Estimates from a network trained on simulations for known or invented materials (not simulated directly):

| Formula | Space group | System | Functional | Remark | Result |
|---|---|---|---|---|---|
| ZrNiRu2Sc | P4/mmm | - | ML-r²SCAN | - | bulk modulus B0 179 GPa |
| Dy2BCCl12 | P1 | - | ML-r²SCAN+rVV10 | - | formation enthalpy -1.68 eV per atom |
| Mn4N3 | C2/c | - | ML-r²SCAN | - | bulk modulus B0 135 GPa |
| BP | P63mc | (10-16) surface plane | ML-r²SCAN | - | surface energy γ 2.13 J m-2 |
| Ti3Mn3V2Sb6O27 | Cmmm | (130) surface, from the bulk band edges | ML-HSE | - | ionisation energy 6.46 eV |
| Gd7Pt3 | P63mc | - | ML-r²SCAN | - | formation enthalpy -0.85 eV per atom |
| MgZn7Ga4Cu4S16 | P3m1 | V_Zn, in the growth environment that most promotes this defect | ML-r²SCAN with HSE06 band edges | further charges may be stable | formation energy for EF in the middle of the band gap 0.29 eV |
| amorphous (Al2O3)0.282(HfO2)0.372(TiO2)0.346 | - | - | ML-r²SCAN+rVV10 | a learned potential made the glass | gravimetric density 5.56 g/cm³ |
| Hf6CuBi2 | P-62m | Bi_Cu + Cu_Bi antisite pair, charge: 0 | ML-r²SCAN | - | swap energy ΔE_swap for two nearby atoms 1.81 eV |
| amorphous (Nb2O5)0.342(TiO2)0.564(WO3)0.094 | - | - | ML-r²SCAN with HSE06's shift | a learned potential made the glass; this method failed a lab check | estimated Tauc gap energy ET 4.05 eV |
| Co2BPSe6 | P-31m | - | ML-r²SCAN+rVV10 | - | formation enthalpy -0.18 eV per atom |
| KGe2PuCl8 | P2/m | - | ML-r²SCAN+rVV10 | - | CBM effective mass 23.4 mₑ |